Machine-learning estimates, not calculations

[ML-estimated HSE06 hybrid DFT] monoclinic ZrO₂, pair made of a P-on-O substitution and a W-on-Zr substitution (P_O–W_Zr): E_bind (P_O³⁺ + W_Zr²⁺ -> (P_O-W_Zr)⁵⁺, positive means attraction) = -0.43 eV
[ML-HSE06 hybrid DFT] ferroelectric orthorhombic HfO₂, pair made of an In-on-Hf substitution and a Si-on-O substitution (In_Hf–Si_O) (remark: shallow levels aren't counted): charge-state transition level (2-/3-) referenced to the VBM = 3.59 eV
[estimated HSE06 hybrid DFT] alpha-Al2O3 (R-3c), Cd on Al's site next to Si on O's site: E_bind (neutral defects, positive means attraction) = 3.2 eV
[ML-predicted HSE06 hybrid DFT] diamond cubic Si, pair made of Ag at a substitutional site and Ga at a substitutional site (Ag_Si–Ga_Si): E_bind (neutral defects, positive means attraction) = 1.33 eV